Values estimated by a neural network for known or invented materials.

Calculations on a neutral Sr vacancy in Sr2Sc2(Sm2O5)(SmO3)2 (P-1) (Sr-rich) with ML-r2SCAN yield a formation energy of 8.40 eV.

Calculations on a neutral Se vacancy in Ti4WSe4 (I4/m) (Se-rich) with ML-r2SCAN yield a formation energy of 4.04 eV.

Calculations on a neutral N vacancy in FeTiN2 (Fd-3m) (N-rich) with ML-r2SCAN yield a formation energy of 1.03 eV.

Calculations on a neutral C vacancy in Th9Mg3Si5C6 (Pmmm) (C-rich) with ML-r2SCAN yield a formation energy of 1.01 eV.

With ML-r2SCAN, we obtain for a neutral Ni vacancy in Pr7Ni3 (P63mc) (Ni-rich) a formation energy of 0.77 eV.

With ML-r2SCAN, we obtain for a neutral N vacancy in YIn2N3 (P-3m1) (N-rich) a formation energy of 1.56 eV.

Calculations on a neutral Mo vacancy in MoCo2 (P6222) (Mo-rich) with ML-r2SCAN yield a formation energy of 2.35 eV.

With ML-r2SCAN, we obtain for a neutral O vacancy in Ra3CoNb2O9 (P-3m1) (O-rich) a formation energy of 5.92 eV.

With ML-r2SCAN+rVV10, we obtain for a neutral Mg vacancy in CsMgAuS2 (Cmme) (Mg-rich) a formation energy of 4.96 eV.

Calculations on a neutral Rh vacancy in SrRh (Cmcm) (Rh-rich) with ML-r2SCAN yield a formation energy of 0.69 eV.

With ML-r2SCAN, we obtain for a neutral Si vacancy in LaFeSi2 (P-3m1) (Si-rich) a formation energy of 1.60 eV.

With ML-r2SCAN+U, we obtain for a neutral Pd vacancy in YbYPd4O8 (Pnma) (Pd-rich) a formation energy of 1.61 eV.

Calculations on a neutral Se vacancy in MnCdInSe2 (P21) (Se-rich) with ML-r2SCAN+D4 yield a formation energy of 2.67 eV.

With ML-r2SCAN+rVV10, we obtain for a neutral S vacancy in ZnCuSiS3 (R3m) (S-rich) a formation energy of 2.54 eV.

Calculations on a neutral N vacancy in Sc2In2N (R-3m) (N-rich) with ML-r2SCAN+rVV10 yield a formation energy of 4.61 eV.

Calculations on a neutral S vacancy in K3NaCu6Ag2Te3S3 (Pmmn) (S-rich) with ML-r2SCAN yield a formation energy of 2.94 eV.

Calculations on a neutral Fe vacancy in FeGa7O12 (P-1) (Fe-rich) with ML-r2SCAN yield a formation energy of 8.34 eV.

Calculations on a neutral Bi vacancy in Y5Ga2Bi2 (Cmce) (Bi-rich) with ML-r2SCAN+rVV10 yield a formation energy of 3.78 eV.

With ML-r2SCAN, we obtain for a neutral Ge vacancy in YCu3Ge2 (P-3m1) (Ge-rich) a formation energy of 1.31 eV.

Calculations on a neutral Se vacancy in AgAuSe4 (P2/c) (Se-rich) with ML-r2SCAN+rVV10 yield a formation energy of 1.16 eV.

With ML-r2SCAN+U, we obtain for a neutral O vacancy in NiNb2O6 (P42/mnm) (O-rich) a formation energy of 5.45 eV.

Calculations on a neutral Ga vacancy in Hf6CoGa2 (P-62m) (Ga-rich) with ML-r2SCAN yield a formation energy of 3.29 eV.

Calculations on a neutral Ni vacancy in NiZnSn (F-43m) (Ni-rich) with ML-r2SCAN yield a formation energy of 0.73 eV.

Calculations on a neutral N vacancy in C10H8BrNO2 (P-1) (N-rich) with ML-r2SCAN yield a formation energy of 1.82 eV.

With ML-r2SCAN, we obtain for a neutral N vacancy in LaHf4N6 (Cmcm) (N-rich) a formation energy of 3.95 eV.

With ML-r2SCAN, we obtain for a neutral Nd vacancy in NdMn2Zn3Fe (R3m) (Nd-rich) a formation energy of 2.91 eV.

With ML-r2SCAN, we obtain for a neutral C vacancy in LaMnC2 (Cc) (C-rich) a formation energy of 1.12 eV.

With ML-r2SCAN, we obtain for a neutral Y vacancy in YHfZn4Ir4 (P4mm) (Y-rich) a formation energy of 4.42 eV.

Calculations on a neutral S vacancy in Rb2Cu2TiS4 (P42/mcm) (S-rich) with ML-r2SCAN yield a formation energy of 4.17 eV.

With ML-r2SCAN, we obtain for a neutral Cd vacancy in ordered Mg0.75Cd0.25S (Pmn21) (Cd-rich) a formation energy of 4.87 eV.

Calculations on a neutral As vacancy in SrPd4BiAs2 (P4/mmm) (As-rich) with ML-r2SCAN yield a formation energy of 1.59 eV.

With ML-r2SCAN, we obtain for a neutral O vacancy in YWO6 (P21/c) (O-rich) a formation energy of 0.11 eV.